Machine-learning estimates, not calculations

The Cl_N-P_N pair in wurtzite AlN was studied in estimated HSE06, where its binding energy of the +3 complex equals -0.74 eV.

Diffusing S interstitials, q = +2 in zircon, ZrSiO4 was studied in ML-r2SCAN, where its rate-limiting migration barrier equals 1.33 eV.

C on Al's site next to Fe on Al's site in α-Al2O3 (space group R-3c) was studied in ML-estimated HSE06, where its binding energy (positive if they attract) (C_Al(-3) + Fe_Al(-2) → C_Al–Fe_Al(-5)) equals 0.77 eV.

Within surrogate HSE06, C on Ga's site next to interstitial Ga in wurtzite GaN (space group P63mc) is found to have an energy lowering upon pairing, C_Ga(+1) + Ga_i(+3) → C_Ga–Ga_i(+4) of 1.16 eV.

Within ML-estimated r2SCAN, substitutional C on the Si sublattice diffusing with a Si vacancy in NiSi (orthorhombic) is found to have a migration enthalpy of 1.23 eV.

A vacant O site beside Mg at a Zr site in HfZrO4 (space group Pc) (an ordered alloy) was studied in surrogate HSE06, where its binding energy associated with Mg_Zr(-2) + v_O(+2) → Mg_Zr–v_O(0) equals 1.44 eV.

Within ML-predicted r2SCAN, W atom at an interstitial site, q = +2 in In2O3 (bixbyite) is found to have a rate-limiting migration barrier of 1.85 eV.

Within ML-HSE06, the K-on-Hf substitution with the Mg_Hf substitutional defect as its nearest neighbour in polar orthorhombic HfO2 (remark: shallow levels aren't counted) is found to have a (-1/-3) level measured from the valence band maximum of 1.66 eV.